# ML estimates for real and hypothetical materials (not first-principles results)

ML-r²SCAN run on ordered CaTe₀.₂₅Se₀.₇₅ [Pnma, No. 62] finished: ion-clamped dielectric constant = 5.28
ML-r2SCAN+rVV10 with HSE06 band edges run on rhombohedral Ga₂O₃(101̄1) on top of K₂PtCl₆(110) finished: valence band offset (film relative to the substrate) = -0.51 eV
ML-r²SCAN run on RbSrNb₂O₆F (001) surface [Immm, No. 71], from the bulk band edges finished: valence band maximum below the vacuum level = 4.38 eV
ML-r²SCAN run on C49-TiSi2 on AlN(10-10) finished: interfacial energy γ = 2.07 J m-2
ML-HSE06 run on Rb₄CaF₆ [R3̄c, No. 167] finished: ion-clamped dielectric constant = 1.97
ML-r2SCAN with HSE06 band edges run on ZrGa₂ contact to ZnSe(110) (remark: this method failed a lab check) finished: n-type SBH = 0.74 eV
ML-r²SCAN run on B₂GeO₅ [Pnnm, No. 58], at 300 kelvin finished: isotopically pure κph = 8.9 W/mK
ML-DD-RSH-CAM run on BaB₄O₇ [Pmn2₁, No. 31], Oᵢ (remark: further charges may be stable) finished: (−1/0) level relative to the valence band maximum = 5.64 eV
ML-r2SCAN+rVV10 run on CsBePO₃F₂ [P2₁3, No. 198] finished: effective mass of holes = 23.4 m0
ML-r2SCAN+rVV10 with HSE06 band edges run on B(101̄1) on top of monoclinic HfZrO₄(102) [ferroelectric hafnia (210)] finished: valence band offset (film relative to the substrate) = 3.88 eV
ML-r2SCAN+rVV10 with HSE06 band edges run on RuAl(110)/Mg₂NF(001) Schottky contact (remark: this method failed a lab check) finished: n-type SBH = 1.75 eV
ML-r2SCAN+D3 run on amorphous Ge34Ga12Si9Se45 (remark: a learned potential made the glass) finished: estimated band gap excluding tail states = 1.50 eV